The numbers that follow are not calculations or measurements: all are machine-learned estimates of what the specified method would give. Some random noise has been added.

The surrogate r2SCAN data give the work of separation (relaxed, with the impurity staying on whichever surface gives the lower energy) for the Ti(0001)/TiB(210) (FeB structure) interface after the addition of an amount of Cl equivalent to 0.31 ML (remark: not checked against measurements) as 1.9 J/m².
Entry for Te occupying one P site immediately neighbouring the Co interstitial in GaP: surrogate HSE06 binding energy (separated minus paired, all defects neutral) = 0.6 eV.
Surrogate r2SCAN | Zn(0001) deposited over F at a coverage of 1/2 ML on β-gallia-type Ga2O3(100) (remark: not checked against measurements) | work of adhesion (energy per area to part the interface into relaxed surfaces, leaving the impurity where the energy is lower) | 0.6 J/m2
Surrogate r2SCAN work of separation (relaxed, with the impurity staying on whichever surface gives the lower energy) for the Pd(111)/polar orthorhombic hafnia-type HfO2(210) junction incorporating a sheet density of 8.8e14 F atoms per cm² (remark: not checked against measurements): about 1.2 J/m2.
Within surrogate HSE06, the neutral binding energy (referenced to the two isolated neutral defects, positive if pairing is favoured) for the F_Si substitutional defect next to Y occupying one Ge site in SiGe (F-43m) comes to 3.9 eV.
For Tl(0001) in contact with ζ-Fe2N-type W2C(101) across an interface containing 1.3e15 atoms/cm² of Cl (remark: not checked against measurements), we find the surrogate r2SCAN work of separation to be 1.4 J/m².
Modelling sinoite-type Si2N2O(110) covered first with B impurities at 6.9e14 cm⁻² and then with Pt(001) (remark: not checked against measurements) with surrogate r2SCAN, one finds that the relaxed work of separation is about 1.98 J/m2.
We report the surrogate r2SCAN work of separation (relaxed separated slabs minus the joined interface, per unit area, with the impurity on its preferred side) for MgAl2O4(001) (spinel structure) covered first with a sheet density of 8.4e14 Ti atoms per cm² and then with Pt(111) (remark: not checked against measurements) as 0.7 J/m².
This section concerns the K(110)/tungsten carbide-type MoC(10-11) boundary decorated with 14.1 atoms/nm² of S (remark: this method has passed no lab check, and failed one on pairs that react), whose relaxed work of separation (cost per unit area of detaching the film, with the impurity on the more favourable face) in surrogate r2SCAN+rVV10 is about 2.2 J/m2.
Estimated dopant segregation energy (positive if the dopant prefers the semiconductor interior to every interface site) for the Be (hcp)/Si(110) heterointerface hosting Bi occupying one Si site (remark: an idealized interface) (surrogate r2SCAN): -1.03 eV.
